According to ML-r2SCAN+rVV10, Sn-terminated orthorhombic perovskite-structured CaSnO3(010) with an Au(111) overlayer (remark: this method failed a lab check) has a work of separation of 1.16 J/m².
According to ML-HSE, InTl2PaLa2PS10 in P21/c has an estimated band gap of 2.08 eV.